ML-PBE0 gives Ag8Pt(BHf4N4)7(HfN)4 (#8) an estimated electronic band gap of 0.50 eV.
ML-HSE06 gives C24H10F10Pb (P-1) an estimated electronic band gap of 3.64 eV.
ML-HSE06 predicts that BaCd7Si4O16 (#29) has an estimated electronic band gap of 3.44 eV.
ML-HSE06 gives Rb2Mo3As3 (#187) an estimated electronic band gap of 0.00 eV.
ML-HSE06 predicts that SrMg3HfN4 (Cm) has an estimated electronic band gap of 3.10 eV.
ML-HSE06 predicts that Ag8SiTe3F6 (#221) has an estimated electronic band gap of 1.36 eV.
ML-HSE06 predicts that FrCdSbS4 (#11) has an estimated electronic band gap of 2.74 eV.
ML-DD-RSH-CAM gives phosphorus pentoxide (P2O5) (#9) an estimated electronic band gap of 10.49 eV.
ML-HSE06 predicts that Li6GaCl8 (I4/mmm) has an estimated electronic band gap of 2.25 eV.
ML-HSE06 predicts that TlAlS4 (#130) has an estimated electronic band gap of 2.37 eV.
ML-HSE06 gives Ba10AuRu4O20 (#87) an estimated electronic band gap of 0.68 eV.
ML-HSE06 predicts that K3LiNp2Se6 (#12) has an estimated electronic band gap of 2.24 eV.
ML-HSE06 gives BaY2ZnSe5 (#62) an estimated electronic band gap of 2.14 eV.
ML-HSEsol predicts that Pb2Si23O47(O2) (#1) has an estimated electronic band gap of 3.97 eV.
ML-HSE06 predicts that NiSi2Sb (P-3) has an estimated electronic band gap of 0.00 eV.
ML-HSE06 predicts that CaY2Si2S8 (#9) has an estimated electronic band gap of 3.79 eV.
ML-HSE06 predicts that CaEuPdH6 (#216) has an estimated electronic band gap of 1.02 eV.
ML-HSE06 predicts that TiI2Cl (#38) has an estimated electronic band gap of 2.17 eV.
ML-HSE06 gives Sr3Sn2As4 (#14) an estimated electronic band gap of 1.26 eV.
ML-HSE06 gives Mg3GaSe4Cl (#62) an estimated electronic band gap of 3.19 eV.
ML-HSE06 gives MoPH6Pb4Br12 (#15) an estimated electronic band gap of 3.08 eV.
ML-HSE06 predicts that K2CrCaBr6 (#225) has an estimated electronic band gap of 2.28 eV.
ML-HSE06 gives CaWS3 (#15) an estimated electronic band gap of 0.96 eV.
ML-HSE06 predicts that CaSn2O4 (#74) has an estimated electronic band gap of 2.30 eV.